Properties predicted by machine learning for materials that may not exist:

Formula  Functional  Remark  Formation energy per atom [eV atom⁻¹]
a-Ta₀.₃₁Si₀.₀₇Sb₀.₀₆Te₀.₅₆  ML-r2SCAN+rVV10  a learned potential made the glass  -0.2
amorphous P42Zr32Al18Si8 oxide  ML-r2SCAN+rVV10  a learned potential made the glass  -3.0
a-La₀.₆₉Al₀.₁₂Ta₀.₁Zr₀.₀₉O₁.₆₄₅  ML-r2SCAN+rVV10  a learned potential made the glass  -3.6
amorphous Al39Y34Hf15Si12 oxynitride with 19% N  ML-r2SCAN+rVV10  a learned potential made the glass  -3.1
amorphous B48Si52 at 2.318 g/cm³  ML-r2SCAN+rVV10  a learned potential made the glass  0.3
a-SiZrCaBOxNy (Si:Zr:Ca:B = 79:8:7:6, O:N = 18:82)  ML-r2SCAN+rVV10  a learned potential made the glass  -1.4
amorphous Si62Ge38 oxide  ML-r2SCAN+rVV10  a learned potential made the glass  -2.5
a-B₀.₄Al₀.₃₁Si₀.₂₉O₁.₆₄₅  ML-r2SCAN+rVV10  a learned potential made the glass  -2.8
a-ZrCaHfMgOxNy (Zr:Ca:Hf:Mg = 50:22:16:12, O:N = 50:50)  ML-r2SCAN+rVV10  a learned potential made the glass  -2.5
a-Sn$_{25.4}$Mg$_{6}$Zn$_{6}$O$_{62.7}$  ML-r2SCAN+rVV10  a learned potential made the glass  -1.9
amorphous Si76Zr19Ge5 oxide  ML-r2SCAN+rVV10  a learned potential made the glass  -3.0
a-Hf₀.₈₄Sn₀.₁₆O₂  ML-r2SCAN+rVV10  a learned potential made the glass  -3.4
a-Al₀.₃₈Ti₀.₃₅Ge₀.₂₇O₁.₈₁  ML-r2SCAN+rVV10  a learned potential made the glass  -2.8
amorphous Ti57Ba43 oxide  ML-r2SCAN+rVV10  a learned potential made the glass  -3.4
a-Zr₀.₈₅Sr₀.₁₅O₁.₈₅  ML-r2SCAN+rVV10  a learned potential made the glass  -3.6
Zr₀.₃₇Y₀.₃₄Ti₀.₂₉ metallic glass  ML-r2SCAN  a learned potential made the glass  0.2
amorphous Sn62Al33Si5 oxide  ML-r2SCAN+rVV10  a learned potential made the glass  -2.2
a-Al₀.₉Ti₀.₀₆Zr₀.₀₄O₁.₅₅  ML-r2SCAN+rVV10  a learned potential made the glass  -3.3
Co₀.₅₆Ti₀.₁₇P₀.₂₇ metallic glass  ML-r2SCAN  a learned potential made the glass  -0.5
a-Zr₀.₀₈As₀.₁₆Se₀.₇₆  ML-r2SCAN+rVV10  a learned potential made the glass  -0.2
a-Ti₀.₁₅Sr₀.₀₉N₀.₀₈H₀.₆₈ (ρ = 2.153 g/cm³)  ML-r2SCAN+rVV10  a learned potential made the glass  -0.6
amorphous Ti87H13 at 3.468 g/cm³  ML-r2SCAN+rVV10  a learned potential made the glass  0.2
amorphous Ge9As5S69Te17  ML-r2SCAN+rVV10  a learned potential made the glass  0.0
a-Si₀.₈₂Sc₀.₁₂Hf₀.₀₆O₁.₉₄  ML-r2SCAN+rVV10  a learned potential made the glass  -3.1
amorphous Mn65Al25Fe10  ML-r2SCAN  a learned potential made the glass  0.1
amorphous Te58Al25Ni17 oxide  ML-r2SCAN+rVV10  a learned potential made the glass  -1.6
a-La₀.₅₆Al₀.₂₇P₀.₁₇O₁.₆₇  ML-r2SCAN+rVV10  a learned potential made the glass  -3.5
a-Zn₀.₅₃Ga₀.₃₂Nb₀.₁₅O₁.₃₈₅  ML-r2SCAN+rVV10  a learned potential made the glass  -2.0
amorphous Ge56Hf28Ti10Bi6 oxide  ML-r2SCAN+rVV10  a learned potential made the glass  -2.4
a-Ba₀.₇₆Sr₀.₂₄O  ML-r2SCAN+rVV10  a learned potential made the glass  -2.7
a-As₀.₀₅Se₀.₀₅S₀.₉  ML-r2SCAN+rVV10  a learned potential made the glass  0.1
amorphous Ti41Hf31Te28 oxide  ML-r2SCAN+rVV10  a learned potential made the glass  -2.8